CuHfSnAu3 in Pmma | ML-r²SCAN+rVV10 | lowest bulk plasmon energy: 12.3 eV
Mg4ZnZr4 in #139 | ML-DFT (r2SCAN) | lowest bulk plasmon energy: 14.0 eV
YZn2Ga2 in #129 | ML-DFT (r2SCAN) | lowest bulk plasmon energy: 13.9 eV
Ba3Sc4Sb4 in Immm | ML-r²SCAN+rVV10 | lowest bulk plasmon energy: 11.7 eV
Y2Ni3GaSb4 in #115 | ML-DFT (r2SCAN) | lowest bulk plasmon energy: 15.7 eV
Sn5Ir4Mg in #65 | ML-DFT (r2SCAN) | lowest bulk plasmon energy: 16.5 eV
Nb3AlW3Au in #15 | ML-DFT (r2SCAN) | lowest bulk plasmon energy: 20.3 eV
V2Ga3 in #44 | ML-DFT (r2SCAN) | lowest bulk plasmon energy: 16.7 eV